Properties predicted by machine learning for possibly hypothetical materials (not calculations).

Ga4Sn8Br3O3 in Pmma
functional: ML-HSE
predicted electronic band gap: 0.0 eV